Q: What does an ML model of a learned potential give for Ga$_{4}$Ge$_{17}$As$_{34}$Te$_{4}$S$_{41}$ glass (at.%)?
A: The mass density (ρ) is 3.61 g/cm3.

Q: What does an ML model of a learned potential give for Si$_{0.85}$Y$_{0.11}$Ti$_{0.04}$O$_{1.41}$N$_{0.35}$ glass?
A: The mass density (ρ) is 2.75 g/cm3.

Task: estimate the ML model of a learned potential result for Ga$_{16}$Si$_{16}$Se$_{68}$ glass (at.%).
Answer: mass density (ρ) 3.76 g/cm3

Task: estimate the ML model of a learned potential result for amorphous Ta55Si45 oxide.
Answer: mass density (ρ) 4.72 g/cm3

Task: estimate the ML model of a learned potential result for Si$_{0.88}$Ta$_{0.08}$Mg$_{0.04}$O$_{1.31}$N$_{0.46}$ glass.
Answer: mass density (ρ) 2.99 g/cm3

Q: What does an ML model of a learned potential give for SiO$_{2}$–Al$_{2}$O$_{3}$–La$_{2}$O$_{3}$–SrO glass (40 mol% SiO$_{2}$, 20 mol% Al$_{2}$O$_{3}$, 13.3 mol% La$_{2}$O$_{3}$, 26.7 mol% SrO)?
A: The mass density (ρ) is 3.85 g/cm3.

Task: estimate the ML model of a learned potential result for amorphous Sb95Ti5 oxynitride with 6% N.
Answer: mass density (ρ) 4.76 g/cm3

Q: What does an ML model of a learned potential give for SiO$_{2}$–Ta$_{2}$O$_{5}$–Al$_{2}$O$_{3}$ glass (72.6 mol% SiO$_{2}$, 16.6 mol% Ta$_{2}$O$_{5}$, 10.8 mol% Al$_{2}$O$_{3}$)?
A: The mass density (ρ) is 3.51 g/cm3.

Task: estimate the ML model of a learned potential result for Te$_{62}$S$_{38}$ glass (at.%).
Answer: mass density (ρ) 4.88 g/cm3

Task: estimate the ML model of a learned potential result for Ge$_{36}$As$_{8}$Sb$_{56}$ glass (at.%).
Answer: mass density (ρ) 5.55 g/cm3

Task: estimate the ML model of a learned potential result for amorphous Si72Al20Sc8 oxynitride with 33% N.
Answer: mass density (ρ) 2.73 g/cm3

Task: estimate the ML model of a learned potential result for SiO$_{2}$–Sc$_{2}$O$_{3}$–Y$_{2}$O$_{3}$ glass (57.1 mol% SiO$_{2}$, 26.4 mol% Sc$_{2}$O$_{3}$, 16.4 mol% Y$_{2}$O$_{3}$).
Answer: mass density (ρ) 3.59 g/cm3

Q: What does an ML model of a learned potential give for Ga$_{7}$Ge$_{14}$Te$_{66}$Se$_{13}$ glass (at.%)?
A: The mass density (ρ) is 5.24 g/cm3.

Task: estimate the ML model of a learned potential result for Ge$_{11}$As$_{44}$Sb$_{14}$Te$_{5}$Se$_{26}$ glass (at.%).
Answer: mass density (ρ) 4.85 g/cm3

Task: estimate the ML model of a learned potential result for amorphous Mg39Si37Ti13Ta11 oxide.
Answer: mass density (ρ) 3.53 g/cm3

Task: estimate the ML model of a learned potential result for Ga$_{12}$Ge$_{37}$S$_{51}$ glass (at.%).
Answer: mass density (ρ) 3.58 g/cm3